This document contains no calculations or measurements, only machine-learned estimates of what each named method would give. Some random noise has been added.

The predicted relaxed work of separation for the Pt(111)/SrMoO4(001) (scheelite structure) junction incorporating F at a coverage of 2/3 ML (remark: this method failed a lab check: a work of adhesion's change between two substrates), using estimated r2SCAN+rVV10, is 0.8 J/m².
What does estimated HSE06 give for the capture energy (drop in energy on adding one neutral interstitial to the neutral cluster) of interstitial Ni added to the vacancy-dopant cluster Se4V in Si (Fd-3m)? 0.7 eV.
Evaluating the interface segregation energy (lowest-energy interface site minus semiconductor bulk site) for the Rh/Ge(001) heterointerface hosting one Mn atom in an interstitial position (remark: an idealized interface) with estimated r2SCAN gives -3.2 eV.
Evaluating the neutral complex binding energy for a substitutional O atom as a nearest neighbour of one O atom in an interstitial position in Ge with estimated HSE06 gives 1.16 eV.
If you need the segregation energy (negative when the best interface site is more stable than a site inside the semiconductor) for the Li_i defect at the plane of contact between Mo2C (ζ-Fe2N type) and SiGe(001) (remark: an idealized interface), estimated r2SCAN gives -1.7 eV.
For the relaxed work of separation (cost per unit area of detaching the film, with the impurity on the more favourable face) of the Ti(0001)-on-fluorite-type CaF2(111) interface carrying an amount of F equivalent to 2/3 ML (remark: not checked against measurements), estimated r2SCAN yields about 0.8 J/m2.
The table lists the estimated r2SCAN separation energy per unit area (after relaxation, impurity kept on the side that minimizes the energy) for Ag(001) on IrO2(101) (rutile structure) with 10.2 atoms/nm² of Si between them (remark: not checked against measurements) as about 1.6 J/m2.
At the estimated HSE06 level, the pair binding energy (energy of the isolated neutral defects minus that of the neutral pair) for the first-neighbour pair formed by Ca substituting for Si and a single Ru interstitial in Si is 2.73 eV.
